These calculated values have been blurred a little, so none is exact.

According to approximate HSE06 + SOC, the CBM of the second layer relative to the first layer for the junction between In0.1875Ga0.8125As0.0625Sb0.9375 and InAs on a (001) GaSb substrate equals -0.61 eV.
The entry for a titanium–yttrium defect pair (Ti_Al–Y_Al) in wurtzite AlN records the approximate PBE0 (+/0) thermodynamic transition level above the valence band edge as 4.47 eV.
The approximate DFT-HSE06 functional places the relative energy (Si site in the 2nd Si atomic layer vs. main interface site) for phosphorus substituted for germanium or silicon at the interface of Si0.5Ge0.5 grown on Si(001) (1.69 × 10¹⁴ atoms per square centimeter) (remark: the alloy is an ordered stand-in) at about 0.02 eV.
The value we adopt for the approximate DFT-HSE06 pairing energy for F_O^{+} + Si_Hf^{0} → (F_O-Si_Hf)^{+} (energy released on pairing) of F on O's site next to Si on Hf's site in HfO2 (Pca21) is 1.15 eV.
Approximate DFT-r2SCAN puts the (6+/4+) thermodynamic transition level above the valence band edge for a carbon–silicon defect pair (C_O–Si_Zr) in monoclinic ZrO2 (remark: the host may rearrange around C_O–Si_Zr(+6); C_O–Si_Zr(+6) may not be converged) at 1.34 eV.
The table lists the approximate DFT-r2SCAN E_seg at the most stable site for Ti with W in solid solution (650 K) as about -0.47 eV.
The approximate DFT-r2SCAN prediction for the formation energy of a vacancy of vanadium migration by the vacancy mechanism in Ag (Fm-3m, fcc, on Ag's site, paired with a vacancy of Ag) is about 0.71 eV.
